However they are worded, all statements below give machine-learned estimates of the named method's results, not calculations or measurements. Some random noise has been added.

At the estimated DFT-r2SCAN level, the solute segregation energy (energy with the dopant at its preferred interface site less that with it in the semiconductor) for substitutional boron on the Si site in the interfacial region of Sc/SiGe(001) (remark: an idealized interface) is about -0.7 eV.
Note that the estimated DFT-r2SCAN interfacial segregation energy for carbon at an interstitial site placed at the CaGe-on-Si(001) interface (remark: an idealized interface) is -1.6 eV.
The estimated DFT-r2SCAN value of the segregation energy per dopant atom for an extra fluorine atom between lattice sites at the boundary between Si(001) and a film of Ti2In5 (remark: an idealized interface) is -2.5 eV.
Estimated DFT-r2SCAN | the Ge_Si substitutional defect where ScPt3 (relaxed from COD 1523300) meets Si(111) (remark: an idealized interface) | bulk-to-interface segregation energy | -0.34 eV
If estimated DFT-r2SCAN is used for the ZrGe2/Ge(110) heterointerface hosting an extra tungsten atom between lattice sites (remark: an idealized interface), the resulting interfacial dopant segregation energy is -2.5 eV.
Our estimated DFT-r2SCAN estimate of the minimum segregation energy (interface minus semiconductor interior, at the most favourable site) for a-Zr0.7La0.3O1.85 on Si(001) with one selenium atom in place of a host Si atom at the interface (remark: an idealized interface; a learned potential made the glass) is -0.9 eV.
Going by estimated DFT-r2SCAN, the bulk-to-interface transfer energy (dopant energy at the best interface site minus that in the semiconductor) for interstitial tantalum at the interface of TaNi2 on Si(111) (remark: an idealized interface) should be -2.14 eV.
In the estimated DFT-r2SCAN description of bismuth at a site normally held by Si at the plane of contact between NbC and Si(001) (remark: an idealized interface), the segregation energy (dopant energy at the best interface site minus that inside the semiconductor) is -1.2 eV.
This section concerns one gallium atom in place of a host Si atom placed at the Zr5Ge3-on-Si(111) interface (remark: an idealized interface), whose segregation energy (best interface site versus semiconductor bulk, negative values favour pile-up) in estimated DFT-r2SCAN is about -0.8 eV.
Turning to a substitutional gallium atom sitting between the TiRu film and the Si(001) surface (remark: an idealized interface), the estimated DFT-r2SCAN interface segregation energy (referenced to the dopant inside the semiconductor, negative if the best interface site attracts it) amounts to about -0.9 eV.
Based on estimated DFT-r2SCAN, the dopant segregation energy (positive if the dopant prefers the semiconductor interior to every interface site) for the arsenic-on-Si substitution placed at the a-Y2O3-on-SiGe(001) interface (remark: an idealized interface; a learned potential made the glass) is estimated at -1.0 eV.
